crystal  space group  method  Debye temperature of the mean phonon frequency [K]
monoclinic C₁₄H₁₀Zn₂O₆  P2₁/c, no. 14  ML-r2SCAN+rVV10  1943
Y2MgSe4  R-3m  ML-r2SCAN+rVV10  284
monoclinic NiGeSe₃  C2/m, no. 12  ML-r2SCAN+rVV10  329
CuZnSe2  P-1  ML-r2SCAN+rVV10  276
orthorhombic RbMo(HPO₃)₂  Cmc2₁, no. 36  ML-r2SCAN+U  1164
hexagonal HfZnGe  P6₃mc, no. 186  ML-DFT (r2SCAN)  289
orthorhombic Cu₂SiS₄  Pmc2₁, no. 26  ML-DFT (r2SCAN)  463
monoclinic La(CN₂)I  P2₁/m, no. 11  ML-DFT (r2SCAN)  830
TlSeF5  Pnma  ML-r2SCAN+rVV10  459
monoclinic sodium hydrogen selenate  P2₁/c, no. 14  ML-DFT (r2SCAN)  1071
monoclinic Ba₂MnHfO₆  P2₁/m, no. 11  ML-r2SCAN+U  589
triclinic BeZn₂Co₂Sb₄  P1̄, no. 2  ML-r2SCAN+rVV10  334
HfSeS  Cmmm  ML-r2SCAN+rVV10  338
monoclinic AuCoSbP₃  Cm, no. 8  ML-DFT (r2SCAN)  436
SnTeSe  C2/m  ML-r2SCAN+rVV10  214
tetragonal Na₈In₄Fe₂As₂S₉  I4̄2m, no. 121  ML-DFT (r2SCAN)  325
trigonal FeTi(BO₃)₂  P3̄1c, no. 163  ML-r2SCAN+U  1027
orthorhombic BaSr₂(CO₃)₂F₂  Cmcm, no. 63  ML-DFT (r2SCAN)  861
SrCa2SbP  P4mm  ML-r2SCAN+rVV10  291
orthorhombic BaCdY₄O₈  Imm2, no. 44  ML-DFT (r2SCAN)  546
K2Cu9CdV6O26  Pm  ML-r2SCAN+U  693
monoclinic CaAsSb  Pm, no. 6  ML-DFT (r2SCAN)  249
Ra3Cu2O4F2  I4/mmm  ML-DFT (r2SCAN)  407
orthorhombic SrIn₂Se₂S₂  Cccm, no. 66  ML-DFT (r2SCAN)  293